ML-DFT-r2SCAN gives Ta3Zn9Ga6Ge2Rh4 in P4/mmm a Debye temperature of 352 K.
ML-DFT-r2SCAN predicts that GaHf8CN4 in Pnma has a states at Fermi level of 0.353 per eV per atom.
ML-r2SCAN+U+rVV10 predicts that Tm2Ti9CuO25 in Ima2 (at 300 K) has a median lifetime (heat carriers) of 2.24 ps.
ML-r2SCAN+rVV10 predicts that C6Cl4O2S2 in P21/c has a hole density of states mass of 5.8 m_e.